Within ML-r²SCAN+rVV10, C10H8CoF2O6W2 [P-1] is found to have a valence-band hole effective mass of 21.8 m₀.
Within ML-r²SCAN+rVV10, Li2Pt(OH)6·2H2O [P2_1/c] is found to have a valence-band hole effective mass of 8.1 m₀.
O3H [Cc] was studied in ML-r²SCAN+rVV10, where its valence-band hole effective mass equals 7.2 m₀.
Within ML-r²SCAN+U, BiCrO3 [Pnma] is found to have a valence-band hole effective mass of 2.05 m₀.
AsF4 [I4/mmm] was studied in ML-r²SCAN+rVV10, where its valence-band hole effective mass equals 2.17 m₀.
Within ML-r²SCAN+rVV10, C13H21ClO4 [P-1] is found to have a valence-band hole effective mass of 14.4 m₀.
Within ML-r²SCAN, averaged at 300 K, over all directions, C9H9CrNO7 [Cc] is found to have an average hole effective mass of 32.2 m₀.
Within ML-r²SCAN+rVV10, C32H32Ti2 [P-1] is found to have a valence-band hole effective mass of 9.7 m₀.
Lu2O11Sb4 [P2_1/c] was studied in ML-r²SCAN+U, where its valence-band hole effective mass equals 4.5 m₀.
Within ML-r2SCAN, LaN8NaTa4 [C2/c] is found to have a valence-band hole effective mass of 1.50 m₀.
Ba2CrO5 [C2/m] (carriers: holes) was studied in ML-HSE06 with spin-orbit coupling where it matters, averaged at 300 K, over all directions, where its average effective mass of holes with the HSE06 hybrid functional equals 2.55 m₀.
RbLi3Hg2Se4 [Pca21] was studied in ML-r²SCAN+rVV10, where its valence-band hole effective mass equals 1.09 m₀.
BiCdO5V [Pna2_1] was studied in ML-r²SCAN+rVV10, averaged at 300 K, where its average hole effective mass equals 3.5 m₀.
Within ML-r2SCAN, O5SrUZn [C2/c] is found to have a valence-band hole effective mass of 2.27 m₀.
BaAmZn5OsC4O18 [C2/m] was studied in ML-r2SCAN, where its valence-band hole effective mass equals 10.8 m₀.
Within ML-r²SCAN+rVV10, without spin-orbit coupling, averaged at 300 K, over all directions, Mg2S3Zn [Imm2] is found to have an average hole effective mass of 1.18 m₀.